Approximate values from a learned model

Compound, Symmetry, Functional, Remark, Result
a-Al0.5Si0.5O1.27N0.32/ML MoS2 insulator-semiconductor interface, -, ML-r2SCAN with hybrid band edges, a learned potential made the glass; this method failed a lab check, barrier height for electrons going from MoS2 to Al0.5Si0.5O1.27N0.32 2.37 eV
"amorphous Ce-H-Ta-N (19 at.% H, 16 at.% Ta and 11 at.% N, balance Ce, 2.018 g/cm3)", -, ML-r2SCAN+rVV10, a learned potential made the glass, tensile modulus 58 GPa
"PbZrxGe1−xO3 (x = 0.5)/KTaO3 heterojunction, coherently strained to (001)-oriented Sr0.5Pb0.5TiO3", -, an ML model of a dielectric-dependent hybrid + spin-orbit coupling, this method failed a lab check, barrier height for holes going from PbZr0.5Ge0.5O3 to KTaO3 1.02 eV
(11-1) LiSm2YTe5 surface, "C2/c, monoclinic", ML-r²SCAN, -, specific surface energy 0.40 J/m^2
(100) CdInGaS4 surface, "I-4, tetragonal", ML-r2SCAN+rVV10, -, ionization potential 6.62 eV
SrSc3Os8, P-62m, ML-r²SCAN, -, estimated energy band gap 0.00 eV
"amorphous Fe-Co-Ni-B (23 at.% Co, 22 at.% Ni and 16 at.% B, balance Fe)", -, ML-r²SCAN, a learned potential made the glass; the modulus is about 15% above a fully relaxed glass's, tensile modulus 156 GPa
NaPaO3, "R-3c, rhombohedral", ML-HSE, -, estimated energy band gap 5.09 eV